# A fitted model's guesses for real and hypothetical materials (not simulated directly)

[ML-r2SCAN+rVV10] Cu2CdSnTe4 (101) grown on GeS (100) (remark: this method failed a lab check): separation work = 0.29 J/m²
[ML-r2SCAN+rVV10] MoB2 (10-14) grown on TlInSe2 (110) (remark: this method failed a lab check): separation work = 0.76 J/m²
[ML-r2SCAN+rVV10] Pm-3m TiIr3(110) on Fd-3m Si(110) (remark: this method failed a lab check): separation work = 5.05 J/m²
[ML-r2SCAN+rVV10] MoN (11-20) grown on WS2 (0001) (remark: this method failed a lab check): separation work = 1.04 J/m²